Wherever a method is named below, the value is a machine-learned estimate of what it would give, not a calculation or measurement. Some random noise has been added.

If ML-HSE06 is used for the Si-on-N substitution adjacent to one Pd atom in place of a host B atom in bulk hexagonal BN (remark: all defects neutral), the resulting pairwise binding energy is 4.65 eV.
What does ML-r2SCAN give for the relaxed separation energy per unit area of Pb(111) deposited over an amount of Ti equivalent to 3/4 ML on Zr-ended 211 MAX-type Zr2SnC(0001) (remark: not checked against measurements)? 2.61 J/m².
The predicted work of separation after relaxation for S-ended 211 MAX-type Ti2SC(0001) coated with W(110), with 5.7e14 H atoms per square centimetre at the boundary (remark: not checked against measurements), using ML-r2SCAN, is 1.4 J/m².
ML-HSE06 puts the neutral-pair binding energy (positive when the pair is more stable than its separate neutral parts) for a pair of adjacent defects in monolayer MoSe2 comprising the La_Mo substitutional defect and the Br-on-Se substitution at 1.89 eV.
Modelling a single Pt atom replacing Ti next to one In atom in place of a host Ti atom in anatase TiO2 with ML-HSE06, one finds that the neutral-pair binding energy is 0.5 eV.
Property: interfacial work of separation (both surfaces relaxed, impurity retained by the one that binds it more strongly); system: the interface between Ca(111) and Ti-ended 211 MAX-type Ti2AlC(0001) containing 2.1 atoms of Mn per square nanometre (remark: this method has passed no lab check, and failed one on pairs that react); ML-r2SCAN+rVV10 value: 2.1 J/m².
The relaxed work of separation (impurity left on the energetically preferred surface) obtained with ML-r2SCAN+rVV10 for TiN(001) bonded to caesium chloride-type RuSi(110) with 7.4e14 atoms/cm² of N in between (remark: this method has passed no lab check, and failed one on pairs that react) is 1.9 J/m2.
Our ML-HSE06 estimate of the pair binding strength (energy by which the neutral pair lies below its separate neutral constituents) for the 1NN complex of the Al interstitial with the B_Ga substitutional defect in β-Ga2O3 is 2.1 eV.
Applied to a vacancy whose nearest neighbours include two Mg and one S in silicon (remark: all defects neutral), ML-HSE06 gives the total binding energy as about 6.7 eV.
With ML-r2SCAN, the work of separation for the Sn(100)/TaSi2(10-11) (C40 structure) junction incorporating 1.2e15 Mg atoms per square centimetre (remark: not checked against measurements) is 1.35 J/m².
